Estimated by a model fitted to DFT

formula	functional	remark	W_sep [J m⁻²]
La2BiO2(103) (I4/mmm)/Al(110) (Fm-3m)	estimated r²SCAN+rVV10	-	1.27
Si(110) (Fd-3m)/SrMg2As2(0001) (P-3m1)	estimated r²SCAN+rVV10	-	1.07
F-43m CdSe(111)A on I-42d SiO2(101)	estimated r²SCAN+rVV10	-	1.33
P63/mmc Zn(0001) on Ibam Ba2ZnAs2(010)	estimated r²SCAN+rVV10	this method failed a lab check: work of separation	0.92